# Values estimated by a neural network for known or invented materials (not simulated directly)

[ML-r²SCAN] FrH3Cl4 (R-3c, #167): mean electron effective mass = 0.43 m_e
[ML-r²SCAN+rVV10] C4H8Pr2O2Se (P-1): mean electron effective mass = 2.66 m_e
[ML-r²SCAN] Rb2MgB9Se9 (P-1, #2): mean electron effective mass = 0.85 m_e
[ML-r²SCAN] FrRb7Mn8H21Cl3 (C222, #21): mean electron effective mass = 1.85 m_e
[ML-r²SCAN] Pr5V3P2O20 (P21/c, #14): mean electron effective mass = 16.8 m_e
[ML-r²SCAN+rVV10] C7H9N3O4 (P-1, #2): mean electron effective mass = 6.7 m_e
[ML-r²SCAN] Ba2AlGaBi2S8 (Cm): mean electron effective mass = 0.59 m_e
[ML-r²SCAN] BaVO3Br (Amm2, #38): mean electron effective mass = 3.0 m_e
[ML-r²SCAN] Ba5(LiO4)3Mo (P21/m, #11): mean electron effective mass = 8.6 m_e
[ML-r²SCAN+rVV10] Sn2BiSbBr2O4 (P21/c): mean electron effective mass = 0.61 m_e
[ML-r²SCAN] Ca2VO4F (P21/c, #14): mean electron effective mass = 11.2 m_e
[ML-r²SCAN] Ca2Si2As3P (C2/m, #12): mean electron effective mass = 0.43 m_e
[ML-r²SCAN] AgRuF6 (R-3, #148): mean electron effective mass = 9.3 m_e
[ML-r²SCAN+rVV10] C10H6CaBr4O4 (I41/amd, #141): mean electron effective mass = 4.5 m_e
[ML-r²SCAN+U] CoInTeO6 (P312): mean electron effective mass = 0.35 m_e
[ML-r²SCAN] K2Li4Gd2PaS8 (C2/m, #12): mean electron effective mass = 2.18 m_e
[ML-r²SCAN+rVV10] Rb2BiInBr6 (P21/c, #14): mean electron effective mass = 0.40 m_e
[ML-HSE06] CaV4O8 (Cm): mean electron effective mass = 3.4 m_e
[ML-r²SCAN+rVV10] PuP2S7 (Fddd, #70): mean electron effective mass = 18.0 m_e
[ML-r²SCAN+rVV10] Cd2Sn2As3Sb (C2, #5): mean electron effective mass = 0.050 m_e
[ML-r²SCAN+U] AgGaCl5 (C2/m, #12): mean electron effective mass = 6.8 m_e
[ML-r²SCAN+U] CaMn2(AsO4)2 (C2, #5): mean electron effective mass = 0.45 m_e
[ML-r²SCAN+rVV10] Cs3Bi2Ta3O12 (P21/m): mean electron effective mass = 0.98 m_e
[ML-r²SCAN+rVV10] C18H13NpF2N2O3 (P-1, #2): mean electron effective mass = 11.2 m_e
[ML-r²SCAN] Sr2Ni3O5 (Immm, #71): mean electron effective mass = 1.24 m_e
[ML-r²SCAN+rVV10] SbPO4 (Pnma, #62): mean electron effective mass = 1.24 m_e
[ML-r²SCAN] KF (C2, #5): mean electron effective mass = 0.56 m_e
[ML-r²SCAN+rVV10] Cs2SiI6 (Ibca, #73): mean electron effective mass = 0.57 m_e
[ML-r²SCAN+rVV10] C16H14Cl2O4S (P-1): mean electron effective mass = 8.9 m_e
[ML-r²SCAN+rVV10] Ti(SO4)2·2H2O (P21/c, #14): mean electron effective mass = 6.6 m_e
[ML-r²SCAN] Ba2AgReO6 (Fm-3m): mean electron effective mass = 1.58 m_e
[ML-r²SCAN] ordered Cs0.75Rb0.25F (Cmmm, #65): mean electron effective mass = 0.45 m_e